Task: estimate the ML-r2SCAN result for IrNi (space group C2/m).
Answer: elastic tensor component C66 147.4 GPa

Task: estimate the ML-r2SCAN shifted to the HSE06 gap result for KO4TlU (space group I4mm).
Answer: long-wavelength index of refraction 2.00

Q: What does ML-r2SCAN give for La2MgPdRh (space group P21/m)?
A: The optical dielectric constant (imaginary part, 633 nm) is 16.4.

Task: estimate the ML-r2SCAN+rVV10 result for Se4Th29 (space group P-42m).
Answer: E_coh per atom 6.21 eV per atom